Every entry in this file is a machine-learned estimate of what the listed functional would return, not a calculated or measured result. Some random noise has been added.

In this work, the trapping energy (energy released when the neutral cluster binds one more neutral interstitial) for Ge containing an interstitial Na atom attached to a cluster of four Be substituted next to a vacancy at the ML-predicted HSE06 level is 2.49 eV.
For the Be–Hf complex (Be_Si–Hf_Si) in silicon, ML-predicted HSE06 gives the Eb for neutral pair from neutral constituents (positive = bound) as 1.21 eV.
Using ML-predicted HSE06, we find that the interstitial trapping energy (energy before capture minus energy after, neutral charge states throughout) for the Li_i defect bound to a vacancy with one C on neighbouring lattice sites in diamond-cubic Ge is 2.4 eV.
Next is the complex formed when one Mo atom in an interstitial position joins a vacancy decorated with two Sb on adjacent substitutional sites in Si, where ML-predicted HSE06 puts the neutral-interstitial binding energy at 2.7 eV.
Checked the ML-predicted HSE06 binding energy (positive if they attract) (between neutral defects) for the complex formed by a substitutional aluminum dopant and hydrogen at an interstitial site (Al_Ge–H_i) in α-germanium and got 1.30 eV.
The value we adopt for the ML-predicted HSE06 Eb (neutral pair from neutral constituents, > 0 is attractive) of the Si vacancy next to vanadium incorporated on the Ge sublattice in zinc-blende SiGe (F-43m, No. 216, an ordered alloy) is 2.2 eV.
Modelling the Zr–Pd complex (Zr_i–Pd_Si) in Si (elemental silicon) with ML-predicted HSE06, one finds that the pair binding energy (neutral pair from neutral constituents, energy released on pairing) is 1.75 eV.
At the ML-predicted HSE06 level, the sequential binding energy (energy with which the preformed neutral cluster holds one further neutral interstitial) for one Na atom in an interstitial position bound to the S4V cluster in germanium is 2.5 eV.
With the ML-predicted HSE06 functional, the binding energy (positive if they attract) (between neutral defects) for interstitial palladium next to interstitial aluminum in zinc-blende SiGe (an ordered alloy) works out to 1.13 eV.
Note that the ML-predicted HSE06 E_b (positive if bound) for neutral defects for the bismuth-copper pair (Bi(Si)–Cu(Ge)) in zinc-blende Si0.5Ge0.5 (F-43m, ordered mixed crystal) is 1.92 eV.
At the ML-predicted HSE06 level, the binding energy (positive if they attract) (between neutral defects) for the complex formed by Ru at an interstitial site and W at a substitutional site in diamond-cubic Ge is about 2.1 eV.
Estimated E_bind (energy released on pairing) for neutral pair from neutral constituents for Nb at the Ge position neighboring a Nb interstitial (Nb_Ge–Nb_i) in zinc-blende GeSi (F-43m, cubic, chemically ordered alloy) (ML-predicted HSE06): 1.3 eV.
